Estimated by a model fitted to DFT

According to surrogate r2SCAN+rVV10, hexagonal YGa2(10-11) deposited on α-Ti3AlC2(0001) has a work per unit area to separate the interface into two free surfaces of 3.27 J/m2.
At the surrogate r2SCAN+rVV10 level, cubic ScAl3(111) deposited on cubic NiMnSb(100) shows a work per unit area to separate the interface into two free surfaces of 2.94 J/m2.
At the surrogate r2SCAN+rVV10 level, hexagonal YGa2(10-11) deposited on MAX-phase V2GaC(0001) shows a work per unit area to separate the interface into two free surfaces of 3.45 J/m2.
According to surrogate r2SCAN+rVV10, hexagonal TaSi2(10-10) deposited on trigonal SiTe2(0001) has a work per unit area to separate the interface into two free surfaces of 1.82 J/m2.
According to surrogate r2SCAN+rVV10, orthorhombic Ag2SO4(011) deposited on orthorhombic LaRhO3(001) has a work per unit area to separate the interface into two free surfaces of 1.35 J/m2.
According to surrogate r2SCAN+rVV10, CsCl-type TbMg(100) deposited on wurtzite-stannite Cu2HgSiS4(010) (remark: this method failed a lab check: work of separation) has a work per unit area to separate the interface into two free surfaces of 3.08 J/m2.
According to surrogate r2SCAN+rVV10, L12 ScRh3(111) deposited on face-centered cubic Al(100) has a work per unit area to separate the interface into two free surfaces of 4.26 J/m2.
According to surrogate r2SCAN+rVV10, cubic LuRh2(111) deposited on L12 VRh3(111) has a work per unit area to separate the interface into two free surfaces of 4.65 J/m2.